Estimates for ideal, clean interfaces

ML-predicted r2SCAN+rVV10 predicts that R32 Ni3S2(10-11) on Pm-3m KMgH3(110) (remark: this method failed a lab check: work of separation) has an ideal work of separation (W_sep) of 1.11 J/m^2.
ML-predicted r2SCAN+rVV10 predicts that Fm-3m TaN(100) on I4/mmm Na4OI2(001) (remark: this method failed a lab check: work of separation) has an ideal work of separation (W_sep) of 0.45 J/m^2.
ML-predicted r2SCAN+rVV10 gives Pm-3m VRh3(100) on Pm-3m MgAg(110) an ideal work of separation (W_sep) of 3.5 J/m^2.
ML-predicted r2SCAN+rVV10 gives Ba5Sb4(100) with a TbTe(100) overlayer (remark: this method failed a lab check: work of separation) an ideal work of separation (W_sep) of 0.81 J/m^2.